Neural-network predictions for possibly hypothetical materials:

Au2La3Y2 in C2/m, No. 12 | ML-r2SCAN | plasmonic FOM (−Re ε/Im ε) at 633 nm: 0.40
Tc2LaGeN in Cmcm, No. 63 | ML-r2SCAN | imaginary part of the dielectric function at 633 nm: 20.9
CuGaAlO4 in P4122, at 300 K | ML-r2SCAN | phonon frequency below which 90% of the heat is carried: 157 cm-1
ordered Cd0.75Hg0.25Te in P3_112, No. 151 | ML-r2SCAN+rVV10 and r2SCAN | maximum thickness-shear electromechanical coupling coefficient k²: 1.0 %
Ru2Fe2HfLa5 in P4/mmm, No. 123 | ML-r2SCAN | second-order elastic constant C12: 40 GPa
ScLiRb2Br6 in R-3m, No. 166 | ML-r2SCAN+rVV10 | hole effective mass in the ab plane: 1.58 m₀
Fr2CeBa2Se5 in C2/m, No. 12 | ML-r2SCAN+SOC | valence-band spin-splitting energy: 0.00 meV
Ni2LaGeN in Cmcm, No. 63 | ML-PBEsol | magnetization M: 0.000 Bohr magnetons per atom
HfCu2Cs2Se4 in C222, No. 21 | ML-r2SCAN+SOC | valence-band spin-splitting energy: 15.65 meV
Ga2ZnTa in Cm, No. 8 | ML-r2SCAN (remark: probably metallic, and in good metals electrons carry most of the heat) | κ_L,min: 0.95 W m⁻¹ K⁻¹
PtCu2 in P-3m1 | ML-r2SCAN | 633 nm reflectance: 68.1 %
Ba5In4Cu3Sr8 in Immm, No. 71, (0 1 1) face | ML-r2SCAN | average surface stress (f_xx + f_yy)/2 (positive in tension): 0.29 N/m
IrZnAl4Sc2Y4 in P-3m1, No. 164, neutral Y vacancy, Y-rich conditions | ML-r2SCAN | formation energy before geometry optimization: 2.85 eV
F-43m ScPtSb(110) covered by P-3m1 MgI2(0001) | ML-r2SCAN+rVV10 | dipole potential step across the interface: -0.72 eV
CdAsSb in P-1, No. 2 | ML-r2SCAN+rVV10 | best-axis ρλ: 30.4 ×10⁻¹⁶ Ω m²
Co2Ir5 in Amm2, No. 38 | ML-r2SCAN | width of the hyperbolic region: 0.000 eV
Bi2RuCoLa6 in Pnnm, No. 58 | ML-r2SCAN | interband contribution to ε_2 at 2 eV: 15.9
AlBeNa3C2O8 in P2_12_12, No. 18 | ML-r2SCAN | electron-polaron binding energy E_b: 209 meV
ordered CoI0.5Br1.5 in P222_1, No. 17 | ML-r2SCAN+U+rVV10 shifted to the HSE06 gap | estimated absorption onset relative to the band gap: 0.124 eV
LaSc(BH4)6 in Fm-3 | ML-r2SCANh | estimated direct band gap: 5.33 eV
ZrIr3Ca2Si4 in P-4m2, No. 115 | ML-r2SCAN | plasmonic FOM (−Re ε/Im ε) at 633 nm: 0.30
MgAgKBr4 in Imma, No. 74 | ML-r2SCAN+rVV10 shifted to the HSE06 gap | n_c(589 nm): 1.85
GaRh2Ta in P4/mmm, No. 123 | ML-r2SCAN | maximum Drude plasma frequency: 6.40 eV
Y9Mn2Bi7S9O17 in R-3 | ML-r2SCAN | energy offset of the second conduction band from the first: 0.26 eV